Estimated by a model fitted to DFT

crystal  functional  work of separation [J/m²]
R-3m Sb(01-15) on top of P-3m1 Ti2O(0001)  estimated r2SCAN+rVV10  2.7